These calculated values have been blurred a little, so none is exact.

Note on In for Si in plane 4 (site 1, with 4 Si as neighbours) at a contact of amorphous Ni0.50Si0.50 on Si, sample 3: electron SBH shift with approximate r²SCAN (VASP, relaxed, spin orbit: False) is about 0.3 eV.
Here the electron SBH shift for As substituting for Ge in plane 2 (site 1, 2 Ge and 2 Si neighbors) at the a-Ti0.50(Si,Ge)0.50/Si0.5Ge0.5 interface, sample 2 is given by approximate HSE06 with spin–orbit coupling as 0.0 eV.
Note on the boron dopant replacing silicon at site 5 of atomic plane 2 (coordinated by 4 Si) at the interface between silicon and amorphous Ti0.50Si0.50, wide sample 6: electron SBH shift with approximate r²SCAN (VASP, relaxed) is about 0.02 eV.
Next is Si0.5Ge0.5 contacted by an amorphous Ti0.50(Si,Ge)0.50 film incorporating antimony on silicon site 2 (adjacent to 5 Ti, 2 Ge and 1 Si, sample 22), where approximate r²SCAN (VASP, relaxed, spin orbit: False) puts the electron SBH shift at -0.1 eV.
